Properties predicted by machine learning for possibly hypothetical materials (not simulated directly):

Compound & Method & Remark & Predicted band gap (tail states included) [eV] \\
\hline
silicon scandium oxynitride glass (Si$_{0.91}$Sc$_{0.09}$O$_{1.081}$N$_{0.582}$) & ML-HSE & a learned potential made the glass & 4.29 \\
Si$_{0.73}$Sc$_{0.17}$Mg$_{0.1}$O$_{x}$ glass & ML-HSE & a learned potential made the glass & 5.68 \\